To the reader: each result here is what a machine-learned model estimates the named functional would give, not a calculation or measurement. Some random noise has been added.

Here the relaxed film-substrate work of separation for an overlayer of In(101) on baddeleyite-structured HfO2(-111) with 6.9e14 Cl atoms per square centimetre at the buried interface (remark: this method failed a lab check: a work of adhesion's change between two substrates) is given by ML-estimated r2SCAN+rVV10 as 0.8 J/m2.
Applied to Cr(110)/B-terminated ScB2(11-21) with 3.6 atoms of F per square nanometre between film and substrate (remark: this method has passed no lab check, and failed one on pairs that react), ML-estimated r2SCAN+rVV10 gives the film-substrate work of separation (including relaxation, with the impurity remaining on the surface where it is more stable) as 3.6 J/m2.
Going by ML-estimated r2SCAN+rVV10, the interfacial work of separation for a film of In(101) on VSi-terminated V3Si(001) with 9.2 atoms of N per square nanometre at the interface (remark: this method has passed no lab check, and failed one on pairs that react) should be 1.3 J/m2.
Within ML-estimated DFT (r2SCAN), the work of adhesion (energy per area to part the interface into relaxed surfaces, leaving the impurity where the energy is lower) for CoAl(110) on LiAlO2(100) with H impurities at 1.1e15 cm⁻² trapped beneath the film (remark: not checked against measurements) comes to about 0.1 J/m2.
At the ML-estimated r2SCAN+rVV10 level, the work of separation for Si-terminated W5Si3(110) coated with Cu(111), with a sheet density of 1.3e15 Cl atoms per cm² at the boundary (remark: this method has passed no lab check, and failed one on pairs that react) is about 1.79 J/m2.
In the ML-estimated DFT (r2SCAN) description of the Au(001)/CaMoO4(001) stack with S at 3/4 monolayer coverage between the layers (remark: not checked against measurements), the interfacial work of separation is about 0.1 J/m2.
Density functional theory with ML-estimated DFT (r2SCAN) puts the interfacial work of separation (both surfaces relaxed, impurity retained by the one that binds it more strongly) for Cu(001) in contact with MgF2(110) across an interface containing a sheet density of 5.1e14 H atoms per cm² (remark: not checked against measurements) at 0.41 J/m2.
Checked the ML-estimated r2SCAN+rVV10 separation energy per unit area (after relaxation, impurity kept on the side that minimizes the energy) for the Ta(110)-on-MoSi-terminated Mo3Si(001) interface carrying a sheet density of 4.2e14 S atoms per cm² (remark: this method has passed no lab check, and failed one on pairs that react) and got 2.7 J/m2.
